{"formula": "Dy(OH)2Br", "sg": "C2/c, #15", "xc": "ML-r2SCAN and r2SCAN+rVV10", "electronic dielectric constant": 3.56}
{"formula": "ordered Al3.5In0.5PtAu7(103) surface", "sg": "I4/mmm, #139", "xc": "ML-PBEsol", "workfunction [eV]": 4.69}